Calculated results with some random noise added

crystal  space group  system  method  remark  0/-1 ionization level above the VBM [eV]
monoclinic HfO2  P21/c  Ca replacing a Hf atom next to La replacing a Hf atom  approximate HSE06  the host may rearrange around Ca_Hf–La_Hf(0); the host may rearrange around Ca_Hf–La_Hf(-1)  1.13